| compound | space group | case | method | result |
|---|---|---|---|---|
| intermetallic LaGa<sub>2</sub>Cd(110) surface | Fm-3m, No. 225 | - | ML-DFT-r2SCAN | DFT-r2SCAN adsorption energy of atomic sulfur -2.27 eV |
| HfTi<sub>4</sub>Nb<sub>4</sub>C<sub>5</sub> (hafnium titanium niobium carbide) | P4mm, No. 99 | (100) slab | ML-DFT-r2SCAN | *H<sub>2</sub>O adsorption energy ΔE from r2SCAN -1.20 eV |